ML-r²SCAN+rVV10 gives CaSrSe₂ (P4/mmm) (absolute temperature 300 K) a percentage of the inverse lifetime of heat-carrying phonons due to four-phonon collisions of 14.2.